# Properties predicted by machine learning for real and hypothetical materials (not simulated directly)

Crystal; Method; Remark; Result
junction between In0.125Ga0.875As0.25Sb0.75 and GaSb on a (001) InAs substrate; ML-HSE06 + spin-orbit coupling; this method failed a lab check; VBM of In0.125Ga0.875As0.25Sb0.75 relative to GaSb -0.08 eV
junction between Al0.625In0.375N and Al0.875In0.125N on a (10−10) Al0.75Ga0.25N substrate; ML-HSE06 + spin-orbit coupling; this method failed a lab check; VBM of In0.375Al0.625N relative to In0.125Al0.875N 0.56 eV
Al0.875Ga0.125Sb/Hg0.3125Mg0.6875S0.875Te0.125 on GaSb(001); ML-HSE06 + spin-orbit coupling; this method failed a lab check; VBM of Al0.875Ga0.125Sb relative to Hg0.3125Mg0.6875S0.875Te0.125 1.31 eV
junction between InP and Ga0.6875Al0.3125As on a (110) Ge substrate; ML-HSE06 + spin-orbit coupling; this method failed a lab check; VBM of InP relative to Al0.3125Ga0.6875As -0.05 eV
junction between In0.25Ga0.75As0.25P0.75 and GaAs on a (001) In0.4375Ga0.5625P substrate; ML-HSE06 + spin-orbit coupling; this method failed a lab check; VBM of In0.25Ga0.75As0.25P0.75 relative to GaAs -0.32 eV
junction between Ge0.625Si0.375 and MgS on a (110) Si0.75Ge0.25 substrate; ML-HSE06 + spin-orbit coupling; this method failed a lab check; VBM of Si0.375Ge0.625 relative to MgS 2.54 eV
junction between Mg0.625Zn0.375S and Zn0.8125Cd0.1875S0.5625Te0.4375 on a (110) MgS0.5Se0.5 substrate; ML-HSE06 + spin-orbit coupling; this method failed a lab check; VBM of Zn0.375Mg0.625S relative to Zn0.8125Cd0.1875S0.5625Te0.4375 -1.42 eV
junction between In0.375Ga0.625As0.6875Sb0.3125 and InSb0.0625As0.9375 on a (001) AlSb substrate; ML-HSE06 + spin-orbit coupling; this method failed a lab check; VBM of In0.375Ga0.625As0.6875Sb0.3125 relative to InAs0.9375Sb0.0625 0.31 eV
InP/GaAs0.0625P0.9375 on Al0.9375Ga0.0625P(001); ML-HSE06 + spin-orbit coupling; this method failed a lab check; VBM of InP relative to GaAs0.0625P0.9375 0.32 eV
junction between Mg0.1875Zn0.8125Te and InSb0.125As0.875 on a (001) Hg0.5Mg0.5Se substrate; ML-HSE06 + spin-orbit coupling; this method failed a lab check; VBM of Zn0.8125Mg0.1875Te relative to InAs0.875Sb0.125 -0.33 eV
junction between Al0.5625Ga0.4375As0.375Sb0.625 and Al0.625Ga0.375As0.5Sb0.5 on a (001) InP substrate; ML-HSE06 + spin-orbit coupling; this method failed a lab check; VBM of Al0.5625Ga0.4375As0.375Sb0.625 relative to Al0.625Ga0.375As0.5Sb0.5 0.19 eV
junction between Sn0.125Si0.875 and Ge0.3125Si0.6875 on a (001) Si0.75Ge0.25 substrate; ML-HSE06 + spin-orbit coupling; this method failed a lab check; VBM of Si0.875Sn0.125 relative to Si0.6875Ge0.3125 0.17 eV